Estimates from a network trained on simulations for known or invented materials (not first-principles results).

a-Si0.97Y0.03O1.648N0.225 / an ML model of a learned potential / volumetric mass density: 2.41 g/cm3
amorphous 66HfO2·25ZrO2·9PbO / ML-r2SCAN with HSE06's shift (remark: a learned potential made the glass; this method failed a lab check) / estimated Tauc optical gap: 4.63 eV
MoSi2N4 monolayer contacted by HfTe2 / ML-r2SCAN+rVV10 with HSE06 band edges (remark: this method failed a lab check) / electron Schottky barrier: 1.24 eV
Bi18Sb12O41 in Cm / ML-hybrid DFT (HSE06) / estimated band gap Eg: 1.22 eV
film of rhombohedral Ti5Al2C3 (0001) on cubic BaSnO3 (110) / ML-r2SCAN+rVV10 with HSE06 band edges (remark: this method failed a lab check) / electron Schottky barrier: -0.73 eV
a-As53Se47 / ML-hybrid DFT (HSE06) (remark: a learned potential made the glass) / estimated bandgap without tail states: 2.05 eV
WH3 in P-6m2, (10-11) surface / ML-DFT (r2SCAN) / surface energy γ: 0.56 J m-2
YCuSnTe2Se in Cmcm / ML-r2SCAN+rVV10 (remark: without LO-TO splitting) / highest Γ-point phonon frequency: 190 cm-1